A fitted model's guesses for possibly hypothetical materials:

[ML-r2SCAN+rVV10] BaSnSb2S6 (space group P-31c), (10-10) surface: ionization energy = 5.40 eV
[ML-r2SCAN+rVV10] LiTcO4 (lithium pertechnetate) (space group I-4), (110) surface plane: ionization energy = 8.85 eV
[ML-r2SCAN+rVV10] RaB4O7(121) slab (space group Pmn21): ionization energy = 6.26 eV
[ML-r2SCAN+rVV10] NaBiS2 (sodium bismuth disulfide) (space group I41/amd), (213) surface plane: ionization energy = 4.91 eV
[ML-r2SCAN+U] Co2HfSnO6(100) slab (space group Pba2): ionization energy = 5.61 eV
[ML-DFT-r2SCAN] C11H9NO2(11-20) slab (space group P63/m): ionization energy = 5.40 eV
[ML-DFT-r2SCAN] ZnIn4Sb2As2Se(100) slab (space group P1): ionization energy = 5.01 eV
[ML-r2SCAN+rVV10] Y2B4O8ICl (space group P-1), (001) surface: ionization energy = 7.21 eV
[ML-DFT-r2SCAN] BiAsSe3(010) slab (space group P21/c): ionization energy = 5.51 eV
[ML-DFT-r2SCAN] Ba3PbCl8(112) slab (space group I4/mmm): ionization energy = 7.08 eV
[ML-DFT-r2SCAN] Li2TaO3 (space group P-1), (110) surface: ionization energy = 2.50 eV
[ML-DFT-r2SCAN] LiAsI (space group P21/m), (001) surface: ionization energy = 5.41 eV
[ML-r2SCAN+rVV10] C16H14CdN6S4 (space group P-1), (-112) surface: ionization energy = 5.90 eV
[ML-r2SCAN+rVV10] K10O3Br4(100) slab (space group I4/mmm): ionization energy = 2.66 eV
[ML-r2SCAN+rVV10] AgMgInS3(011) slab (space group C2221): ionization energy = 6.12 eV
[ML-DFT-r2SCAN] CdInGaTe4(100) slab (space group I-4): ionization energy = 5.52 eV
[ML-r2SCAN+rVV10] OsSn3O8(110) slab (space group I-42d): ionization energy = 6.18 eV
[ML-DFT-r2SCAN] Ca3B2N4(110) slab (space group Pnnm): ionization energy = 3.58 eV
[ML-r2SCAN+rVV10] Tl3AsS3(210) slab (space group P213): ionization energy = 4.95 eV
[ML-DFT-r2SCAN] Zr2TiO3N2(110) slab (space group Cmc21): ionization energy = 5.78 eV
[ML-DFT-r2SCAN] NiGeO3 (space group Cmme), (010) surface: ionization energy = 6.73 eV
[ML-DFT-r2SCAN] CaZnO2 (space group P3121), (11-21) surface: ionization energy = 4.89 eV
[ML-r2SCAN+rVV10] Sr4TaNb3N4O8 (space group P-1), (010) surface: ionization energy = 4.70 eV
[ML-DFT-r2SCAN] Zr2Tb2O7(110) slab (space group Fd-3m) (remark: 4f levels left out): ionization energy = 5.67 eV
[ML-r2SCAN+rVV10] Ag8GeTe6(010) slab (space group Pmn21): ionization energy = 5.14 eV
[ML-r2SCAN+rVV10] DyZrF7(001) slab (space group P21) (remark: 4f levels left out): ionization energy = 10.27 eV
[ML-r2SCAN+rVV10] Na2Sb2PdS7 (space group P21/c), (021) surface: ionization energy = 5.23 eV
[ML-r2SCAN+rVV10] Cd5Ga4Hg5Te16(110) slab (space group P2): ionization energy = 5.35 eV
[ML-r2SCAN+rVV10] C22H20N4O6(001) slab (space group P-1): ionization energy = 5.44 eV
[ML-DFT-r2SCAN] K3AlO3 (space group P63/m), (0001) surface: ionization energy = 3.81 eV
[ML-r2SCAN+rVV10] Sc2Te3 (scandium sesquitelluride) (space group P2/m), (100) surface plane: ionization energy = 5.31 eV
[ML-DFT-r2SCAN] Na2LiTaNb2O6(010) slab (space group Cmcm): ionization energy = 1.57 eV